These calculated values have been blurred a little, so none is exact.

In the approximate DFT (r2SCAN) description of diffusion of interstitial nitrogen in orthorhombic NiSi, the upper limit on E_mig for 3D diffusion is 1.65 eV.
Method: approximate PBE0; property: binding energy E_b for (Cl_{O}-Li_{Ga})^-1 from Cl_{O}^+1 + Li_{Ga}^-2 (positive means attraction); structure: a nearest-neighbor Cl_{O}–Li_{Ga} pair in beta-Ga2O3 (C2/m, No. 12); value: 2.34 eV.
When Br as an interstitial at the interface of Si0.5Ge0.5 on Si(110) (1.19×10¹⁴ per cm²) (remark: another sort of site lies lower; the alloy is an ordered stand-in) is treated with approximate hybrid DFT (HSE06), the ΔE_seg (bulk Si → interface) is -0.28 eV.
The approximate DFT (r2SCAN) upper limit on E_mig for 3D diffusion for C migration by the interstitial mechanism in HfSiO4 (I41/amd, zircon-type, charge -2) is 1.6 eV.
Approximate r²SCAN+rVV10 with HSE06 band edges conduction band offset (CaAgAs relative to BaNiF6) for rhombohedral BaNiF6 (11-20) covered by hexagonal CaAgAs (0001): about 0.0 eV.
Estimated valence band offset (CoF2 relative to LiO) for hexagonal LiO (10-12) covered by tetragonal CoF2 (100) (approximate r²SCAN+rVV10 with HSE06 band edges): about 0.68 eV.
Our approximate DFT (r2SCAN) estimate of the diffusivity activation energy E_A for migration of the Zn_{Rh}–V_{Rh} pair in fcc Rh is about 3.6 eV.
Method: approximate hybrid DFT (HSE06); property: binding energy E_b for (La_{Zr}-Sr_{Hf})^-3 from La_{Zr}^-1 + Sr_{Hf}^-2 (positive means attraction); structure: a nearest-neighbor La_{Zr}–Sr_{Hf} pair in ordered Hf0.5Zr0.5O2 (Pc, No. 7, alloy with ordered site occupancy); value: -0.39 eV.
With the approximate hybrid DFT (HSE06) functional, the charge-state transition level (+1/0) referenced to the VBM for Li on Zn's site next to Sn on In's site in InGaZnO4 (P2/m, an ordered alloy) works out to 0.24 eV.
The Schottky barrier to the valence band for a film of cubic LaPt2 (111) on trigonal BaMg2Bi2 (0001) (remark: this method failed a lab check: a barrier's change between two metals on one substrate), according to approximate r²SCAN+rVV10 with HSE06 band edges, is about 0.18 eV.
Our approximate DFT (r2SCAN) estimate of the binding energy of the solute-vacancy pair (positive when bound) for migration of the Co_{Ni}–V_{Ni} pair in fcc Ni is about 0.05 eV.
Modelling monolayer GaS on Zr(0001) (remark: the sheet didn't stay whole) with approximate r²SCAN+rVV10, one finds that the energy per unit area to separate the interface into unrelaxed slabs is 5.9 J m⁻².
As for a-Ni0.50Ge0.50/Ge (contact sample 3, dopant: P_Ge, plane 2, site 1, NN: 4 Ge), the electron injection barrier shift with approximate r²SCAN (VASP, relaxed) comes out at -0.48 eV.
According to approximate DFT (r2SCAN), the intergranular segregation free energy for the Ta(H) alloy at 500 K equals about 0.03 eV.
Within approximate hybrid DFT (HSE06), the charge-state transition level (+1/0) under the CBM for a nearest-neighbor F_{O}–La_{Hf} pair in monoclinic HfO2 comes to about 4.77 eV.
For the charge-state transition level (−1/−3) referenced to the VBM for a V_{N} center in cubic BN (remark: v_N(-3) can rearrange into a lower defect; v_N(-3) has rearranged away from the named sites; v_N can rearrange into a lower defect; at or just beyond a band edge in HSE06), the approximate hybrid DFT (HSE06) value is about 6.1 eV.
